Predictions of a model fitted to DFT for known or invented materials (not simulated directly).

1. hexagonal Ru7B3(0001)/cubic strontium titanate (100) stack: ML-r2SCAN+rVV10 with HSE06 band edges (remark: this method failed a lab check) Schottky barrier height for electrons 0.55 eV
2. orthorhombic hafnium monosilicide (210)/cubic gallium arsenide (110) stack: ML-r2SCAN+rVV10 with HSE06 band edges (remark: this method failed a lab check) Schottky barrier height for electrons 0.64 eV
3. bct indium(110)/tetragonal lead titanate (100) stack: ML-r2SCAN+rVV10 with HSE06 band edges (remark: this method failed a lab check) Schottky barrier height for electrons 0.47 eV
4. P4/mmm FePt(001) on P4/nbm BaAl2Te4(100): ML-r2SCAN+rVV10 with HSE06 band edges (remark: this method failed a lab check) Schottky barrier height for electrons 0.71 eV